AlGaAs (Al content 87.5%)–InAs heterointerface, pseudomorphic on GaAs(001) / ML-HSE06 + SOC (remark: this method failed a lab check) / ΔEv (Al0.875Ga0.125As relative to InAs): -0.81 eV
Ca3GaPd3Au33 (space group P3m1, #156) / ML-r²SCAN / bulk modulus: 127 GPa
Pu3VSbCl6O2F12 (space group P-1, #2) / ML-r²SCAN+rVV10 / conduction-band effective mass: 28 m_0
CsK2TbV2O8 (space group P-1), (100) surface, from the bulk band edges / ML-r²SCAN (remark: 4f levels left out) / ionization energy: 5.55 eV
Ge16Si7Sb32Se45 glass / ML-HSE06 (remark: a learned potential made the glass) / predicted bandgap without tail states: 1.65 eV
Hf3CrAl2 (space group P-3m1, #164) / ML-r²SCAN / plasma energy: 2.19 eV
Fm-3m Au(100) on Fm-3m SrO(100) / ML-r²SCAN+rVV10 with HSE06 band edges (remark: this method failed a lab check) / Schottky barrier to the conduction band: 3.01 eV
In0.625Al0.25Ga0.125As/In0.125Al0.3125Ga0.5625As on InP(001) / ML-HSE06 + SOC (remark: this method failed a lab check) / ΔEc (In0.125Al0.3125Ga0.5625As relative to In0.625Al0.25Ga0.125As): 0.25 eV